CCa2Pd4Si3 (P-4m2, no. 115) was studied in ML-DFT (r2SCAN), where its average interband dielectric loss factor ε″ over the 800–2500 nm band equals 39.
Rh2Sc7Se2 (Imm2, no. 44) was studied in ML-DFT (r2SCAN), where its average interband dielectric loss factor ε″ over the 800–2500 nm band equals 34.
As4Au10SrW18 (Fmmm, no. 69) was studied in ML-DFT (r2SCAN), where its average interband dielectric loss factor ε″ over the 800–2500 nm band equals 41.
InPdPt2Sc3Sn2 (Pm, no. 6) was studied in ML-DFT (r2SCAN), where its average interband dielectric loss factor ε″ over the 800–2500 nm band equals 16.